Surrogate-model predictions

We ran estimated r²SCAN+rVV10 on I4/m Ta4N5(001) on I4/mmm Sr4As2O(001) (remark: this method failed a lab check: work of separation) and found that its work of separation is 1.55 J/m².

When P4/nmm InBi(001) on Fm-3m HgPo(100) is calculated with estimated r²SCAN+rVV10, the work of separation is 0.56 J/m².

We ran estimated r²SCAN+rVV10 on the hexagonal NbAu2(10-11)/monoclinic tantalum triselenide (001) interface and found that its work of separation is 1.42 J/m².

When the α-GaF3(01-12)/tetragonal Ba2OTe(001) interface is calculated with estimated r²SCAN+rVV10, the work of separation is 0.52 J/m².